Estimates, from a fitted model

Columns: ML-estimated mean atomic volume [Å³]; ML-estimated Debye θ [K]
KSeF5 | 16.50, 200
Nb<sub>5</sub>SiO<sub>2</sub> | 14.05, 440
AgBa<sub>4</sub>ClO<sub>4</sub> | 22.7, 220
Mo<sub>2</sub>N<sub>2</sub>O | 10.90, 520
Ce<sub>0.8</sub>Y<sub>0.2</sub>O<sub>1.915</sub> | 13.37, 460
Ta₂CsI₃O₁₃ | 16.83, 230
Zn<sub>2</sub>SnCu | 16.87, 260
F<sub>6</sub>LiScSr | 13.04, 400
K<sub>4</sub>Li<sub>2</sub>Si<sub>6</sub>O<sub>15</sub> | 13.90, 490
Ca<sub>2</sub>MgAs<sub>2</sub>(H<sub>2</sub>O<sub>5</sub>)<sub>2</sub> | 10.45, 500
K<sub>4</sub>LiH<sub>3</sub>Se<sub>4</sub>O<sub>16</sub> | 15.00, 280
K4Na2Co2O5 | 17.56, 300
Ni4P2O9 | 10.36, 570
Y<sub>3</sub>H<sub>5</sub>C<sub>4</sub>Se<sub>3</sub>O<sub>18</sub> | 12.26, 320
Al1.52Fe0.48TiO5 | 9.99, 740
La<sub>2</sub>Ca<sub>2</sub>O<sub>5</sub> (No. 84) | 15.63, 420